Learned estimates of DFT results for possibly hypothetical materials (not simulated directly).

According to ML-r²SCAN+U, Li$_2$Mn$_4$O$_{13}$Si$_2$ (space group Pbcn) has a shear modulus of 86 GPa. At the ML-r²SCAN+U level, Mn3MoO4 (space group Cmmm) shows a shear modulus of 60 GPa. At the ML-DFT (r2SCAN) level, Hg2CdO2(SeO4) (space group P-1) shows a mean electron mass of 0.4 electron masses. According to ML-r²SCAN+U, CsF$_4$Nd (space group R$\bar{3}$m) has a bulk modulus of 53 GPa. According to ML-hybrid DFT (HSE06), Al$_2$BaCdCsNaO$_6$ (space group P$\bar{1}$) has a predicted band gap of 4.4 eV. At the ML-DFT (r2SCAN) level, ZnAl2GeN4 (space group I-42m) (temperature: 300) shows a mean lattice thermal conductivity with one isotope of each element at 300 K by the Boltzmann equation in r2SCAN of 88 W/(m K). At the ML-r²SCAN+U level, B$_2$BiFeO$_6$ (space group R$\bar{3}$) (remark: without LO-TO splitting) shows a top optical phonon of 1213 cm⁻¹. According to ML-DFT (r2SCAN), F$_6$GaLiZn (space group P4$_2$nm) has a hole mass of 3.2 m_e.